Machine-learning estimates, not calculations

{"formula": "Zr(0001) on ZnF2(100) (rutile structure)", "xc": "ML-estimated r2SCAN+rVV10", "remark": "this method has passed no lab check, and failed one on pairs that react", "work of separation [J/m²]": 2.9}
{"formula": "RuB₂(110) [Pmmn] on GaP(110) [F4̄3m]", "xc": "ML-estimated r2SCAN+rVV10", "remark": "this method failed a lab check: work of separation", "work of separation [J/m²]": 2.2}
{"formula": "Ca₂SnO₄(101) [Pbam] on BaTiO₃(112̄0) [R3m]", "xc": "ML-estimated r2SCAN+rVV10", "work of separation [J/m²]": 1.1}
{"formula": "PdCoO₂(011̄2) [R3̄m] on MnO₂(110) [P4₂/mnm]", "xc": "ML-estimated r2SCAN+rVV10", "remark": "this method failed a lab check: work of separation", "work of separation [J/m²]": 2.3}
{"formula": "Re(0001) coating on Li₃PO₄(010) (lithiophosphate type)", "xc": "ML-estimated r2SCAN+rVV10", "remark": "this method failed a lab check: a work of adhesion's change between two substrates", "work of separation [J/m²]": 0.7}
{"formula": "Pm-3m ScAl3(100) on R-3m CaCN2(01-12)", "xc": "ML-estimated r2SCAN+rVV10", "remark": "this method failed a lab check: work of separation", "work of separation [J/m²]": 0.6}
{"formula": "Ru(101̄1) [P6₃/mmc] on LuN(100) [Fm3̄m]", "xc": "ML-estimated r2SCAN+rVV10", "remark": "this method failed a lab check: work of separation", "work of separation [J/m²]": 2.2}
{"formula": "P-6m2 ZrTe(10-11) on P63/mmc Zr2InN(0001)", "xc": "ML-estimated r2SCAN+rVV10", "work of separation [J/m²]": 2.8}
{"formula": "ThTe(110) [Pm3̄m] on GaAs(110) [F4̄3m]", "xc": "ML-estimated r2SCAN+rVV10", "remark": "this method failed a lab check: work of separation", "work of separation [J/m²]": 1.6}
{"formula": "CoGe(110) [C2/m] on PtGe(001) [Pnma]", "xc": "ML-estimated r2SCAN+rVV10", "work of separation [J/m²]": 2.9}
{"formula": "Pt(001) coating on IrO₂(101) (rutile type)", "xc": "ML-estimated r2SCAN+rVV10", "remark": "this method has passed no lab check, and failed one on pairs that react", "work of separation [J/m²]": 2.6}
{"formula": "Zr₃Te(101) [I4̄] on AgInS₂(101) [I4̄2d]", "xc": "ML-estimated r2SCAN+rVV10", "remark": "this method failed a lab check: work of separation", "work of separation [J/m²]": 2.3}
{"formula": "ThNi₂(0001) [P6/mmm] on In(001) [I4/mmm]", "xc": "ML-estimated r2SCAN+rVV10", "work of separation [J/m²]": 2.8}
{"formula": "Sr₂NI(0001) [R3̄m] on RbSmSe₂(101̄4) [R3̄m]", "xc": "ML-estimated r2SCAN+rVV10", "work of separation [J/m²]": 0.2}
{"formula": "FePt(001) [P4/mmm] on AgCuS(110) [Cmcm]", "xc": "ML-estimated r2SCAN+rVV10", "remark": "this method failed a lab check: work of separation", "work of separation [J/m²]": 2.4}
{"formula": "In(101) on YVO4(110) (zircon structure)", "xc": "ML-estimated r2SCAN+rVV10", "remark": "this method failed a lab check: a work of adhesion's change between two substrates", "work of separation [J/m²]": 0.4}
{"formula": "NbRu(101) [P4/mmm] on RuO₂(100) [P4₂/mnm]", "xc": "ML-estimated r2SCAN+rVV10", "work of separation [J/m²]": 4.7}
{"formula": "I4/mmm TiGa3(001) on Fm-3m TbAs(100)", "xc": "ML-estimated r2SCAN+rVV10", "work of separation [J/m²]": 1.5}
{"formula": "P63/mmc Hf(10-10) on Cmcm BaZnOS(110)", "xc": "ML-estimated r2SCAN+rVV10", "remark": "this method failed a lab check: work of separation", "work of separation [J/m²]": 3.1}
{"formula": "ScAl₃C₃(0001) [P6₃/mmc] on KDyS₂(0001) [R3̄m]", "xc": "ML-estimated r2SCAN+rVV10", "work of separation [J/m²]": 0.9}
{"formula": "Y₄C₅(010) [Pbam] on Sr₃GaN₃(0001) [P6₃/m]", "xc": "ML-estimated r2SCAN+rVV10", "remark": "this method failed a lab check: work of separation", "work of separation [J/m²]": 1.9}
{"formula": "NbPd₃(001) [I4/mmm] on HoTl(111) [Pm3̄m]", "xc": "ML-estimated r2SCAN+rVV10", "work of separation [J/m²]": 3.2}
{"formula": "Fe(110) [Im3̄m] on Nb₃Si(100) [P4₂/n]", "xc": "ML-estimated r2SCAN+rVV10", "work of separation [J/m²]": 4.2}
{"formula": "Ta₃B₂(100) [P4/mbm] on YF₃(010) [Pnma]", "xc": "ML-estimated r2SCAN+rVV10", "remark": "this method failed a lab check: work of separation", "work of separation [J/m²]": 0.9}